At the ML-r2SCAN+rVV10 level, TiAl(101) on Mo2N(100) (anti-anatase structure) (remark: this method failed a lab check) shows a work of separation of 3.79 J/m².
At the ML-r2SCAN on a learned potential's paths level, V_Y migration in Y4Ru5 [#55] (path: the easiest) shows a migration barrier of 0.87 eV.
According to ML-DFT (r2SCAN), Na2LiBN2 [C2/m] has an electronic permittivity of 3.16.
At the ML-r2SCAN+rVV10 level, ZrSiS/ML MoSSe (Se side down) shows a unrelaxed work of separation of 0.30 J/m².
At the ML-r2SCAN+rVV10 with HSE06 band edges level, ThNi2 (10-10) [P6/mmm]/In4Sn3O12 (001) [P-1] (remark: this method failed a lab check) shows an electron barrier of -0.70 eV.
According to ML-DFT (r2SCAN), Zn3Sc2N4 [#194] has a predicted band gap of 0.99 eV.
At the ML-GW (G₀W₀@HSE06) level, Ta2S5 [#5] shows a predicted band gap of 1.42 eV.
At the ML-DFT (r2SCAN) level, Dy2Ir3Sb5 [#72] shows a plasma frequency of 2.08 eV.